These calculated values have been blurred a little, so none is exact

## HfZrO4 [Pc], La_Zr-W_Hf pair, an ordered alloy
approximate HSE06 results
remark: some electrons of La_Zr–W_Hf(-5) may be the host's own; La_Zr–W_Hf(-5) may not be converged; La_Zr–W_Hf(-7) may not be converged; some electrons of La_Zr–W_Hf(-7) may be the host's own; the host may rearrange around La_Zr–W_Hf(-7)
E(-5/-7) − E_VBM: 6.18 eV

## hexagonal BN, one O atom in place of a host N atom directly beside Si on the B sublattice
approximate HSE06 results
remark: O_N–Si_B(-2) may not be converged
thermodynamic charge transition level (0/-2) from the valence band: 5.61 eV

## silicon, In_Si-Co_i complex
approximate HSE06 results
energy lowering upon pairing, In_Si(-1) + Co_i(+1) → In_Si–Co_i(0): 0.09 eV

## SnO [P4/nmm], interstitially diffusing Sb in charge state -1, tetragonal
approximate r2SCAN results
energy barrier for diffusion (excluding formation) (within the (0 0 1) plane): 0.68 eV

## beta-Ga2O3 [C2/m], Ge on Ga's site next to interstitial H
approximate HSE06 results
fixed-charge binding energy (q = 0): 0.32 eV

## bulk 2H-MoS2, diffusing Sn interstitials with charge +2
approximate r2SCAN results
remark: r2SCAN's barrier changed by -0.30 eV from the smaller supercell to the larger, so it may not be converged in the cell's size
migration barrier (within the (0 0 1) plane): 1.31 eV

## bixbyite In2O3 [Ia-3], C on O's site next to Ti on In's site
approximate HSE06 results
remark: C_O–Ti_In(+7) has rearranged away from the named sites; the host may rearrange around C_O–Ti_In(+7); C_O–Ti_In(+7) may not be converged; C_O(+6) may not be converged
binding energy (positive if they attract) (C_O(+6) + Ti_In(+1) → C_O–Ti_In(+7)): -0.86 eV

## polar orthorhombic HfO2, N in place of one O atom paired with Ta replacing a Hf atom
approximate HSE06 results
ε(+3/+2) − E_V: 1.52 eV

## wurtzite GaN [P63mc], germanium in place of one gallium atom paired with a vacant nitrogen site
approximate HSE06 results
ε(+1/0) above the valence band maximum: 2.63 eV

## TiO2 [I41/amd], vacancy-mediated scandium diffusion, anatase, on Ti's site, paired with a vacancy of Ti, charge -5
approximate HSE06 results
remark: The guest and the vacancy have formal charges of one sign, so they may repel, and be kept together only by the definition
migration barrier (within the (1 0 -1) plane): 2.43 eV

## diamond, Al at a site normally held by C as a nearest neighbour of Al occupying one C site
approximate HSE06 results
binding energy for all-neutral constituents: 2.63 eV

## wurtzite AlN, -3 state of B on Al moving with a neighbouring V_Al
approximate r2SCAN results
energy barrier for diffusion (excluding formation) (within the (0 0 1) plane): 2.47 eV